iron (110) deposited on wurtzite-structured aluminum nitride (101̄0) by ML-r2SCAN+rVV10 with HSE06 band edges → electron injection barrier 2.87 eV
sodium (110) deposited on rock salt-structured potassium bromide (110) by ML-r2SCAN+rVV10 with HSE06 band edges → electron injection barrier 0.94 eV
lead (001) deposited on scheelite-structured hafnium germanate (001) by ML-r2SCAN+rVV10 with HSE06 band edges → electron injection barrier 1.43 eV
RuAl(110) on Ga2O3(100) (β-gallia structure) by ML-r2SCAN+rVV10 with HSE06 band edges → electron injection barrier 0.32 eV
Pt(001) on ZnWO4(010) (wolframite structure) by ML-r2SCAN+rVV10 with HSE06 band edges → electron injection barrier 1.19 eV
Pt₃Sn (111) deposited on zirconia (100) (polar orthorhombic hafnia type) by ML-r2SCAN+rVV10 with HSE06 band edges → electron injection barrier 1.85 eV
gallium (010) deposited on β-YF3-structured yttrium fluoride (001) by ML-r2SCAN+rVV10 with HSE06 band edges → electron injection barrier 4.17 eV
Cu₃Au (111) deposited on antifluorite-structured sodium oxide (110) by ML-r2SCAN+rVV10 with HSE06 band edges → electron injection barrier 1.08 eV
Cu(001) on BaWO4(101) (scheelite structure) by ML-r2SCAN+rVV10 with HSE06 band edges → electron injection barrier 2.44 eV
strontium (111) deposited on trigonal boria-structured boron oxide (011̄1) by ML-r2SCAN+rVV10 with HSE06 band edges → electron injection barrier 1.80 eV
Pb(111) on BaF2(111) (fluorite structure) by ML-r2SCAN+rVV10 with HSE06 band edges → electron injection barrier 3.37 eV
CoAl(110) on CaWO4(112) (scheelite structure) by ML-r2SCAN+rVV10 with HSE06 band edges → electron injection barrier 1.25 eV
silver (111) deposited on B-type pentoxide-structured niobium pentoxide (100) by ML-r2SCAN+rVV10 with HSE06 band edges → electron injection barrier 0.28 eV
tin (100) deposited on valentinite-structured antimony trioxide (100) by ML-r2SCAN+rVV10 with HSE06 band edges → electron injection barrier 1.25 eV
CoAl(110) on YAlO3(100) (orthorhombic perovskite structure) by ML-r2SCAN+rVV10 with HSE06 band edges → electron injection barrier 3.23 eV
chromium (110) deposited on thortveitite-structured scandium disilicate (111) by ML-r2SCAN+rVV10 with HSE06 band edges → electron injection barrier 1.83 eV
Bi(0001) on SnO2-ended BaSnO3(001) (cubic perovskite structure) by ML-r2SCAN+rVV10 with HSE06 band edges → electron injection barrier 0.13 eV
Cr(110) on Y2O3(110) (bixbyite structure) by ML-r2SCAN+rVV10 with HSE06 band edges → electron injection barrier 1.60 eV
Pt₃Sn (111) deposited on ZrO2-terminated cubic perovskite-structured barium zirconate (001) by ML-r2SCAN+rVV10 with HSE06 band edges → electron injection barrier 2.29 eV
lead (111) deposited on orthorhombic perovskite-structured lanthanum indate (001) by ML-r2SCAN+rVV10 with HSE06 band edges → electron injection barrier 1.46 eV
iridium (111) deposited on SrO-terminated cubic perovskite-structured strontium titanate (001) by ML-r2SCAN+rVV10 with HSE06 band edges → electron injection barrier 1.84 eV
palladium (111) deposited on rock salt-structured calcium oxide (110) by ML-r2SCAN+rVV10 with HSE06 band edges → electron injection barrier 2.76 eV
iridium (001) deposited on spinel-structured magnesium gallate (001) by ML-r2SCAN+rVV10 with HSE06 band edges → electron injection barrier 1.98 eV
palladium (001) deposited on cubic perovskite-structured potassium magnesium fluoride (110) by ML-r2SCAN+rVV10 with HSE06 band edges → electron injection barrier 4.01 eV
palladium (111) deposited on wolframite-structured indium tantalate (010) by ML-r2SCAN+rVV10 with HSE06 band edges → electron injection barrier 2.38 eV
bismuth (0001) deposited on β-NaFeO2-structured magnesium silicon nitride (100) by ML-r2SCAN+rVV10 with HSE06 band edges → electron injection barrier 3.26 eV
cobalt (0001) deposited on fluorite-structured barium fluoride (111) by ML-r2SCAN+rVV10 with HSE06 band edges → electron injection barrier 3.29 eV
silver (001) deposited on rock salt-structured barium oxide (110) by ML-r2SCAN+rVV10 with HSE06 band edges → electron injection barrier 1.16 eV
palladium (001) deposited on wurtzite-structured zinc oxide (112̄0) by ML-r2SCAN+rVV10 with HSE06 band edges → electron injection barrier 0.53 eV
Mo(110) on K-ended KMgF3(001) (cubic perovskite structure) by ML-r2SCAN+rVV10 with HSE06 band edges → electron injection barrier 5.24 eV
rhodium (111) deposited on bixbyite-structured yttrium oxide (110) by ML-r2SCAN+rVV10 with HSE06 band edges → electron injection barrier 2.73 eV